Estimated by a model fitted to DFT

According to ML-r2SCAN, interstitial Nb (Nb_{i}) diffusion in 4H-SiC (singly positive) has a migration barrier of 2.73 eV.
According to ML-predicted HSE06, a Fe_{B}-Cu_{i} pair in zincblende BN has a binding energy (positive if they attract) (between neutral defects) of 2.93 eV.
At the ML-HSE06 level, an Ag_{Si}-N_{Si} pair in Si shows a binding energy (positive if they attract) (Ag_Si(0) + N_Si(0) → Ag_Si–N_Si(0)) of 1.88 eV.
At the surrogate HSE06 level, an Al_{Ga}-Mo_{Ga} pair in β-Ga2O3 in #12 (remark: shallow levels aren't counted) shows a transition level above valence band (+2/+1) of 2.04 eV.